A machine-learned model estimated all of the following values to approximate the stated functional; they are not calculations or measurements. Some random noise has been added.

With exchange and correlation described by ML-estimated r2SCAN, the segregation energy (minimum dopant energy over interface sites minus its energy within the semiconductor) for phosphorus occupying one Si site in the interfacial region of Ni2In3/Si(001) (remark: an idealized interface) is about -1.02 eV.
For reference, the ML-estimated r2SCAN best-site segregation energy for an interstitial zinc atom at the Si(001) face beneath a layer of amorphous SiO2 (remark: an idealized interface; a learned potential made the glass) is -0.46 eV.
Evaluating the binding energy (positive if they attract) (between neutral defects) for a defect pair of a sulfur interstitial and substitutional bismuth on the germanium site in zinc-blende Si0.5Ge0.5 (F-43m, an ordered alloy) with ML-estimated HSE06 gives about 0.58 eV.
With exchange and correlation described by ML-estimated HSE06, the association energy (neutral defects, > 0 is attractive) for a hydrogen–phosphorus defect pair (H_i–P_B) in zinc-blende boron nitride is about 1.83 eV.
Result for Nb on W's site next to interstitial Na in 2H-WS2 (P63/mmc), ML-estimated HSE06 level, binding energy (positive if they attract) (between neutral defects): 1.89 eV.
Estimated interfacial segregation energy (energy at the preferred interface site, taking the semiconductor interior as zero) for one fluorine atom in an interstitial position at the interface between ZrGe (FeB type) and Ge(001) (remark: an idealized interface) (ML-estimated r2SCAN): -1.88 eV.
